Approximate values from a learned model for materials that may not exist (not first-principles results)

ML-r²SCAN gives Sr12Ag6Al (space group Im-3, cubic) a plasma frequency of 1.79 eV.
ML-r2SCAN+rVV10 predicts that Ca3Na8TiNb3O13 (space group P-1, triclinic) has an estimated band gap of 0.16 eV.
ML-r²SCAN predicts that CsCa3Ge8Pt4Rh2 (space group Amm2, orthorhombic) has a plasma frequency of 3.62 eV.
an ML model of the study of a defect (r2SCAN, against HSE06's band edges) predicts that interstitial F in CuAl2PN4 (space group Pmn21) (remark: further charges may be stable) has a defect formation energy for a midgap Fermi level, minimized over the allowed atomic chemical potentials of 3.54 eV.
ML-r2SCAN+rVV10 with HSE06 band edges gives monolayer SnSe2 on Nb2CS2 (remark: this method failed a lab check) a barrier height ΦBn of 0.64 eV.
ML-r²SCAN gives the Pt_Sn + Sn_Pt antisite pair in PtRhSnO6 (space group P4_2nm, tetragonal) (charge: 0) a close anti-site pair energy of -0.09 eV.
ML-r2SCAN+rVV10 predicts that Cs3Ga2Sb3 (space group Cmcm) has a bulk elastic modulus of 18.4 GPa.
ML-r²SCAN gives IrSb2 (space group P21/c) a total (electronic + ionic) dielectric constant of 29.0.